Surrogate-model predictions for known or invented materials:

CaCr(SeO4)2 (R-3, No. 148) | ML-r2SCAN+U | estimated electronic band gap: 1.55 eV
amorphous SiO2/HfO2 with an oxide layer of 75% Yb and 25% Nb | ML-r²SCAN (remark: a learned potential made the glass; this method failed a lab check; the HfO2 is largely crystalline) | ΔVt: -0.135 V
In0.3125Ga0.6875Sb/InAs0.25P0.4375Sb0.3125 on InAs(001) | ML-HSE06+SOC (remark: this method failed a lab check) | conduction-band offset (second layer minus the first layer): -0.50 eV
KRbBaIn2Br5Cl (P2/m, No. 10) | ML-HSE | estimated electronic band gap: 3.72 eV
Ce(001) bonded to MgAl2O4(001) (spinel structure) | ML-r2SCAN+rVV10 (remark: this method failed a lab check) | separation work: 0.99 J/m^2
Cu2CdSiS4 (Pc), temperature: 300 | ML-r²SCAN | isotopically pure average lattice thermal conductivity at 300 K (r2SCAN, BTE): 3.02 W/(m·K)
Ca6Zr3Ir4C4 (P-1) | ML-r²SCAN | compression modulus: 77 GPa
Ca2VO4F (P2_1/c, No. 14), Vac_Ca^0 center, Ca-rich | ML-r²SCAN | E_f: 10.80 eV
Mg2P2Se6 (R-3, No. 148), As_Se center | ML-DD-RSH-CAM (remark: further charges may be stable) | (0/−1) CTL above the VBM: 1.53 eV
niobium arsenide (P-6m2, No. 187), (11-22) surface | ML-r²SCAN | surface energy γ: 2.03 J/m^2
HgIn4Sb4S (R3m, No. 160) | ML-r²SCAN | estimated electronic band gap: 0.00 eV
interface of InP with GaSb0.375As0.625 (substrate: InP(110)) | ML-HSE06+SOC (remark: this method failed a lab check) | valence-band offset (first layer minus the second layer): -0.80 eV
CaZrTi2O7 (P6_3, No. 173) | ML-GGA-PBEsol | G: 58 GPa
Y2PdZn7 (P-4m2) | ML-GGA-PBEsol | estimated electronic band gap: 0.00 eV
Ba8RhAg2 (C2/m, No. 12) | ML-r²SCAN | free-carrier plasma frequency: 1.55 eV
interface of Sr0.5Ca0.5Zr0.25Ti0.75O3 with KSb0.5Ta0.5O3 (substrate: Ba0.5Sr0.5TiO3(001)) | an ML model of a dielectric-dependent hybrid+SOC (remark: this method failed a lab check) | conduction-band offset (second layer minus the first layer): 0.77 eV